Learned estimates of DFT results for possibly hypothetical materials:

Compound  Theory  Interface dipole potential step ΔV [eV]
Ag2BaGeS4(001) on top of Ba2ZnAs2(010)  ML-r2SCAN+rVV10  1.43